Properties predicted by machine learning for materials that may not exist:

When orthorhombic NiMn$_3$ in Pmmm is calculated with ML-r2SCAN meta-GGA, the daylight transmittance of a 10 nm film is 21 %.
When monoclinic La$_3$Cu$_8$Si$_4$Ni$_9$ in C2/m is calculated with ML-r2SCAN meta-GGA, the daylight transmittance of a 10 nm film is 27 %.
We ran ML-r2SCAN meta-GGA on La2YMg6 in P6/mmm and found that its daylight transmittance of a 10 nm film is 26 %.
We ran ML-r2SCAN meta-GGA on tetragonal Y$_3$ZnCu$_{12}$ in P4/mmm and found that its daylight transmittance of a 10 nm film is 34 %.
When hexagonal BaMn$_4$ in P6$_3$/mmc is calculated with ML-r2SCAN meta-GGA, the daylight transmittance of a 10 nm film is 38 %.
We ran ML-r2SCAN meta-GGA on orthorhombic Ga$_5$RhSc$_2$ in Cmcm and found that its daylight transmittance of a 10 nm film is 20 %.
When hexagonal Au$_4$Cu$_8$Zr$_9$Y$_3$ in P6$_3$mc is calculated with ML-r2SCAN meta-GGA, the daylight transmittance of a 10 nm film is 25 %.
We ran ML-r2SCAN meta-GGA on CaScPt2Ga4 in Amm2 and found that its daylight transmittance of a 10 nm film is 26 %.